{"compound": "rock salt-type NaF(001) covered by Ru(0001)", "method": "ML-r²SCAN+rVV10", "remark": "this method failed a lab check", "interfacial cleavage energy [J/m²]": 0.44}
{"compound": "rock salt-type TiC(110) covered by Ca(111)", "method": "ML-r²SCAN+rVV10", "remark": "this method failed a lab check", "interfacial cleavage energy [J/m²]": 2.90}